Rough figures, taken from calculations and perturbed at random

Task: estimate the approximate HSE06 hybrid DFT result for C<sub>Si</sub>–C<sub>Si</sub> in beta-trisilicon tetranitride.
Answer: transition level above valence band (+1/0) 1.27 eV

Q: What does approximate HSE06 hybrid DFT give for S<sub>Ge</sub>–Sn<sub>Ge</sub> in diamond-cubic germanium?
A: The transition level above valence band (+1/0) is 0.08 eV.

Q: What does approximate HSE06 hybrid DFT give for a vacancy of O next to a vacancy of Ti in tetragonal SrTiO3 in I4/mcm (remark: sensitive to the host's soft mode; the perfect host can distort, which the reference lacks; the host may rearrange around v_O–v_Ti(+2); a lower state of v_O–v_Ti(+2) may be missing; the host may rearrange around v_O–v_Ti(+1))?
A: The transition level above valence band (+2/+1) is 0.85 eV.

Q: What does approximate HSE06 hybrid DFT give for W on Hf's site next to Y on Zr's site in HfZrO4 in Pc (an ordered alloy) (remark: some electrons of W_Hf–Y_Zr(-4) may be the host's own; some electrons of W_Hf–Y_Zr(-5) may be the host's own)?
A: The transition level above valence band (-4/-5) is 5.84 eV.

Q: What does approximate HSE06 hybrid DFT give for La<sub>Hf</sub>–Si<sub>Hf</sub> in hafnium dioxide in #29?
A: The transition level above valence band (0/-1) is 1.58 eV.

Q: What does approximate HSE06 hybrid DFT give for N on O's site next to a vacancy of O in hexagonal La2O3 in P-3m1 (remark: the host may rearrange around N_O–v_O(+8); N_O–v_O(+8) may not be converged; N_O–v_O(+7) has rearranged away from the named sites; N_O–v_O(+7) may not be converged; a level of N_O–v_O may be missing)?
A: The transition level above valence band (+8/+7) is 0.48 eV.

Q: What does approximate HSE06 hybrid DFT give for Cl<sub>C</sub>–Ti<sub>Si</sub> in 4H-carborundum in #186?
A: The transition level above valence band (+3/+2) is 1.38 eV.

Q: What does approximate HSE06 hybrid DFT give for S<sub>Si</sub>–Ni<sub>i</sub> in diamond cubic elemental silicon in #227?
A: The transition level above valence band (+2/+1) is 0.69 eV.

Q: What does approximate HSE06 hybrid DFT give for C<sub>Al</sub> in alpha-aluminium oxide in #167?
A: The transition level above valence band (+2/+1) is 0.69 eV.

Q: What does approximate HSE06 hybrid DFT give for Y<sub>Zr</sub>–H<sub>i</sub> in monoclinic zirconium oxide?
A: The transition level above valence band (+1/0) is 0.44 eV.

Task: estimate the approximate HSE06 hybrid DFT result for Si<sub>In</sub>–V<sub>In</sub> in zincblende indium monophosphide (remark: Si_In–v_In can rearrange into a lower defect).
Answer: transition level above valence band (0/-1) 0.53 eV

Task: estimate the approximate HSE06 hybrid DFT result for P<sub>Si</sub>–V<sub>Si</sub> in zircon-type ZrSiO<sub>4</sub> (remark: the host may rearrange around P_Si–v_Si(+2); P_Si–v_Si(+1) can rearrange into a lower defect; the host may rearrange around P_Si–v_Si(+1); P_Si–v_Si can rearrange into a lower defect; a lower state of P_Si–v_Si(+2) may be missing).
Answer: transition level above valence band (+2/+1) 0.95 eV